Machine-learning estimates, not calculations

Crystal & Method & Remark & Ideal work of separation [J m⁻²] \\
\hline
R-3c Ni3C(10-14) on P63/mmc InGaO3(10-12) & surrogate r2SCAN+rVV10 & this method failed a lab check: work of separation & 1.98 \\
CrB-type NiB (110) on top of rhombohedral NaYS2 (10-14) & surrogate r2SCAN+rVV10 & this method failed a lab check: work of separation & 1.65 \\